Pd9Sr2Y [R-3m] by ML-r²SCAN => smallest principal Drude plasma energy ħω_p 2.35 eV
BaSc9Al27GaCu3 [Fdd2] by ML-r²SCAN => unscreened free-carrier plasma energy ħω_p 3.50 eV
Ag3Bi3Se8Zr [R-3m] by ML-r2SCAN+rVV10 => elastic constant C44 18.0 GPa
trigonal BiF3 by ML-r2SCAN shifted to the HSE06 gap => long-wavelength limit of the optical refractive index n∞ 1.87
Cl5H4K [I4_1/a] by ML-r²SCAN => ab-plane effective electron mass 0.50 m_e
Ca6Cu4Hf9Mg2Rh3 [P4/mmm] by ML-r²SCAN => wavelength at the reflectance minimum 455 nm
Ba2CaN8U3 [R3m] by ML-r²SCAN => energy offset between the first and second valence bands 0.183 eV
Lu2Hf10Mg5SbN18 [P3m1] by ML-r²SCAN => total magnetic moment per atom 0.000 Bohr magnetons per atom
AgZn2InTe4 [I-42m], Mg on In's site, in the growth that favours it most by ML-r2SCAN+rVV10 with HSE06 band edges (remark: further charges may be stable) => formation energy at the VBM for charge state 0 0.86 eV
Co2AuZn [F-43c] by ML-r²SCAN => figure of merit ρ0λ 9.2 ×10⁻¹⁶ Ω m²
CsLiPuSe2S [P-1] by ML-r2SCAN+rVV10 shifted to the HSE06 gap => estimated blueshift of the absorption onset from the bandgap 0.176 eV
In3ScY4 [Pnma] by ML-r²SCAN => elastic constant C66 44.4 GPa